## 38.2Ta2O5·52.9MgO·8.8Al2O3 glass
ML-r²SCAN results
remark: a learned potential made the glass
low-frequency dielectric constant: 14.7

## monolayer PtS2 on PdBi2
ML-r2SCAN+rVV10 results
ideal work of separation (unrelaxed): 0.44 J m-2